Rb2SiSe3 in P21/c by ML-r2SCAN → T_D 152 K
MgInAlO4 in I-4 by ML-r2SCAN → absolute value of the hydrostatic piezoelectric modulus d_h 0.01 pC/N